Estimates for ideal, clean interfaces

Within ML-predicted r2SCAN+rVV10, CuAl₂(211) covered by As(0001) is found to have an ideal work of separation (W_sep) of 0.87 J/m2.